ML-r2SCAN gives the (13-41) face of V8Mn (space group R-3, No. 148) a work function Φ of 3.9 eV. ML-r2SCAN predicts that the (103) face of Tl3As2Br (space group Immm, No. 71) has a work function Φ of 4.3 eV.